Approximate values: calculated results with some random noise added.

The approximate r2SCAN value of the metastable triple donor level (+3/+2) above Ev for C on Si's site next to a vacancy of N in beta-Si3N4 (P63/m) (remark: C_Si–v_N can rearrange into a lower defect) is 0.32 eV.
Entry for a Se atom occupying a S lattice site adjacent to a Ti atom occupying a Mo lattice site in 2H-MoS2: approximate HSE06 double acceptor level (−1/−2) above Ev = about 0.47 eV.
Within the approximate r²SCAN+rVV10 with HSE06 band edges approximation, the electron barrier from HfO2 into ZnGeN2 for the orthorhombic ZnGeN2(010)/ferroelectric orthorhombic HfO2(210) heterojunction takes the value -1.5 eV.
Checked the approximate HSE06 ΔE_seg (In0.5Al0.5As bulk → interface) for B_Al, B_Ga or B_In at the In0.5Al0.5As/In0.5Ga0.5As(001) interface (incorporated dose: 1.44x10^14 at/cm2) and got about -0.1 eV.
In this work, the highest saddle-point energy for solute jumps for Y-vacancy-assisted migration of Y-site Ca in rhombohedral YOF (R-3m, no. 166, rhombohedral, -4 charge state) (remark: The guest and the vacancy have formal charges of one sign, so they may repel, and be kept together only by the definition) at the approximate r2SCAN level is about 2.6 eV.
For reference, the approximate HSE06 migration barrier in all three dimensions for Cd-vacancy-assisted migration of Cd-site Ti in CdTe (neutral) is 1.6 eV.
Approximate LDA (VASP, on a learned potential's structure) grain boundary segregation energy per defect for a (20-21) grain boundary in Ru with O in hole 1 and O in hole 3: about -1.60 eV.
Note that the approximate HSE06 binding energy Eb for EF at the CBM (positive = bound) for a S atom occupying an O lattice site adjacent to the F interstitial in quartz (SiO2) (P3_221, no. 154) (remark: F_i can rearrange into a lower defect) is 0.11 eV.
System: a substitutional Pb impurity (Ge or Si site) at the Si0.5Ge0.5-on-Si(110) interface (incorporated dose: 1.19x10^14 at/cm2) (remark: the alloy is an ordered stand-in); functional: approximate HSE06; ΔE_seg (Si0.5Ge0.5 bulk → interface): 0.1 eV.
Applied to Sc in place of Al or Ga at the interface of AlAs on GaAs(001) (1.56×10¹⁴ per cm²), approximate r2SCAN gives the ΔE_seg (GaAs bulk → interface) as -0.2 eV.
Here the ΔE relative to the closest pair (lowest found, q = 0, d = 3.62 Å) for a Ga atom occupying a Si lattice site adjacent to a N atom occupying a C lattice site in 4H-SiC (P6_3mc, no. 186) is given by approximate r2SCAN as 0.7 eV.
The approximate r²SCAN+rVV10 with HSE06 band edges hole barrier from TeO3 into AlGaN2 for the β-TeO3(10-11)/orthorhombic AlGaN2(010) [wurtzite (10-10)] heterojunction is about -0.75 eV.
We report the approximate r2SCAN electron barrier from Si into Ge for the Ge/Si(111) interface as about 0.28 eV.
Modelling the tetragonal AgInSe2(103)/chalcopyrite MgGeAs2(100) heterojunction with approximate r²SCAN+rVV10 with HSE06 band edges, one finds that the electron barrier from MgGeAs2 into AgInSe2 is -0.94 eV.
